Predictions of a model fitted to DFT for known or invented materials (not calculations):

Calculations on CsSn2(AsO4)3 (R3m) with ML-PBEsol yield an estimated VBM–CBM gap of 2.2 eV.
Calculations on RhSbSe4 (C2/m) with ML-r²SCAN+rVV10 yield an estimated VBM–CBM gap of 0.5 eV.
With ML-vdW-DF-cx, we obtain for Hf8SbO7Se32 (C2/m) an estimated VBM–CBM gap of 0.0 eV.
With ML-r²SCAN+U, we obtain for Mg3V2O7(OH)2 (P-3m1) an estimated VBM–CBM gap of 3.9 eV.